These calculated values have been blurred a little, so none is exact

Compound & Symmetry & Case & Theory & Remark & Result \\
\hline
rock-salt ZrN & - & Sn_Zr bound to a nearest-neighbour Zr vacancy & approximate r2SCAN & - & migration energy (in all three dimensions) 3.11 eV \\
Y3Al5O12 & - & interstitially diffusing Cu in charge state +1, garnet & approximate r2SCAN & - & migration energy (in all three dimensions) 0.24 eV \\
SnO & - & Ru atom at an interstitial site, q = +1, tetragonal, unpaired electrons: 1 & approximate r2SCAN & The search reached its limit of time before it had tried every likely hop, so a lower path is likelier than usual & hopping barrier for long-range diffusion (within the (0 0 1) plane) 1.44 eV \\
fcc Ag & - & Co_Ag with a neighbouring V_Ag & approximate r2SCAN & - & migration barrier (in all three dimensions) 1.12 eV \\
HfZrO4 & Pc & diffusing B interstitials with charge -1, ordered ferroelectric & approximate HSE06 & - & migration barrier (along [0 0 1]) 1.42 eV \\
Ga2O3 & - & diffusing Ti interstitials carrying total charge +2, β-phase & approximate r2SCAN & In r2SCAN a form with the displaced host atom further from the guest, or the host further rearranged, lies up to 0.2 eV below the lowest compact form; In r2SCAN, at the highest saddle, a mostly filled level lies 0.21 eV above the host's conduction edge, so with that method's gap the defect may not hold this charge there; The program warned of excitonic_instability at the lowest form or on the highest hop, so an electronic state may not be the lowest; At the highest saddle the closed shell isn't the lowest electronic state & migration barrier (along [0 0 1]) 1.26 eV \\
BeO & - & Ga substituting Be and migrating via a Be vacancy in charge state -1, wurtzite & approximate HSE06 & - & migration barrier (within the (0 0 1) plane) 1.35 eV \\
Al2O3 & - & Zn interstitial carrying total charge +2, θ-phase & approximate HSE06 & - & migration barrier (along [0 1 0]) 0.96 eV \\
GaN & - & vacancy-mediated As_N (V_N partner), q = +1, wurtzite & approximate HSE06 & - & long-range migration barrier (in all three dimensions) 4.8 eV \\
fcc Ni & - & Cu_Ni–V_Ni complex & approximate r2SCAN & - & diffusion barrier (in all three dimensions) 1.67 eV \\
In2O3 & Ia-3 & Fe_In–V_In complex carrying total charge -3, bixbyite, unpaired electrons: 5 & approximate r2SCAN & - & migration barrier (in all three dimensions) 1.89 eV \\
α-quartz SiO2 & - & K atom at an interstitial site in the +1 charge state & approximate HSE06 & - & diffusion barrier (along [0 0 1]) 0.38 eV \\
zircon, ZrSiO4 & - & Br interstitial with charge -1 & approximate r2SCAN & In r2SCAN a form with the displaced host atom further from the guest, or the host further rearranged, lies up to 1.1 eV below the lowest compact form & migration energy (along [0 0 1]) 0.35 eV \\
polar orthorhombic HfO2 & - & K_i, q = +1 & approximate HSE06 & - & migration energy (along [1 0 0]) 1.53 eV \\
3C-SiC & - & interstitial Mo atom, q = +1, unpaired electrons: 1 & approximate r2SCAN & - & hopping barrier for long-range diffusion (in all three dimensions) 1.61 eV \\
SrTiO3 & I4/mcm & Ge_int, q = +4, tetragonal & approximate r2SCAN & - & migration barrier (in all three dimensions) 1.18 eV \\
LaAlO3 & - & Cl_int carrying total charge +1, rhombohedral & approximate r2SCAN & - & energy barrier for diffusion (excluding formation) (in all three dimensions) 1.54 eV \\
NiSi2 & Fm-3m & Au migration by the vacancy mechanism, fluorite-type, on Ni's site, paired with a vacancy of Ni & approximate r2SCAN & In r2SCAN the search met a form with two or more host atoms on other elements' sites, 3.1 eV under the path's top & energy barrier for diffusion (excluding formation) (in all three dimensions) 3.56 eV \\